Machine-learning estimates, not calculations

1. Pm-3n V3Sb(110) on Cmmm Nb5B6(010): surrogate r2SCAN+rVV10 work of separation 5.08 J m⁻²
2. B2 ErMg(111)/orthorhombic AlGaN2(010) [wurtzite (10-10)]: surrogate r2SCAN+rVV10 (remark: this method failed a lab check: work of separation) work of separation 2.82 J m⁻²
3. hexagonal Hf(10-11)/SiO2(100) [I-42d]: surrogate r2SCAN+rVV10 (remark: this method failed a lab check: work of separation) work of separation 3.18 J m⁻²
4. hexagonal Ta2AlC(0001)/orthorhombic Ru5Si3(110): surrogate r2SCAN+rVV10 work of separation 5.57 J m⁻²
5. Ir(111)/ZrSi2(001) (C49 type): surrogate r2SCAN+rVV10 (remark: this method has passed no lab check, and failed one on pairs that react) work of separation 4.33 J m⁻²
6. I4/mcm Ni2B(101) on Pm-3m MgAu(100): surrogate r2SCAN+rVV10 work of separation 3.27 J m⁻²
7. cubic TiC(100)/h-YInO3(10-10): surrogate r2SCAN+rVV10 (remark: this method failed a lab check: work of separation) work of separation 1.16 J m⁻²
8. Co(0001) on Pd2Si(0001) (Fe2P structure): surrogate r2SCAN+rVV10 (remark: this method has passed no lab check, and failed one on pairs that react) work of separation 3.33 J m⁻²